1. crystalline Zr3AlC4 gate electrode on a-Al2O3: ML-r2SCAN (remark: a learned potential made the glass) unrelaxed work of separation 2.93 J/m²
2. Zn3P2 (100) [P42/nmc] deposited on CuInSe2 (101) [I-42d]: ML-r2SCAN+rVV10 with HSE06 band edges valence offset (film less substrate) 0.32 eV
3. Mg4Zn2TeSe2S3 (Cc): ML-r2SCAN+rVV10 energy of formation -1.24 eV/atom
4. Tl (0001)/1L SnSe: ML-r2SCAN+rVV10 unrelaxed work of separation 0.54 J/m²
5. junction between ZnCdSe (Zn content 56.25%) and InAsP (P content 81.25%) on a (001) GaAs substrate: ML-HSE06 + SOC (remark: this method failed a lab check) hole barrier from the first layer into the second -0.56 eV
6. AlNbO4 (Imm2): ML-r2SCAN energy of formation -3.02 eV/atom
7. TaWMo(100) slab (I4mm): ML-RPBE adsorption energy of O by RPBE -2.08 eV
8. amorphous In2O3–SnO2–ZnO (43.9 mol% In2O3, 44.6 mol% SnO2, 11.5 mol% ZnO): ML-r2SCAN+rVV10 (remark: a learned potential made the glass) formation energy -1.76 eV/atom
9. Ba3CaGe2N6 (P-3m1): ML-r2SCAN mean electron mass 0.81 m_e
10. BaPdSeO6 (P312): ML-r2SCAN mean electron mass 2.14 m_e
11. junction between β-(Al0.375Ga0.625)2O3 and β-Al0.5In0.25Ga1.25O3 on a (010) β-AlIn0.5Ga0.5O3 substrate: an ML model of a dielectric-dependent hybrid + SOC (remark: this method failed a lab check) hole barrier from the first layer into the second -0.06 eV
12. CuAuAl2Se4 (I-42m): ML-HSE06 electronic permittivity 6.78
13. Ta4V2Ni9Te24 (P-1): ML-r2SCAN+U shear modulus 15.3 GPa
14. Mn5Al2CoB6 (P6322): ML-r2SCAN estimated band gap 0.00 eV
15. GaP (100) covered by PtSn: ML-r2SCAN with HSE06 band edges (remark: this method failed a lab check) electron barrier 1.35 eV
16. Gd4Po3S4 (C2/m): ML-r2SCANh energy of formation -1.94 eV/atom